A fitted model's guesses for materials that may not exist (not simulated directly).

| Compound | Space group | System | Theory | Work function φ [eV] |
|---|---|---|---|---|
| Al4AgPt2Rh2O2 | Pmma | (101) surface | ML-r²SCAN+rVV10 | 4.8 |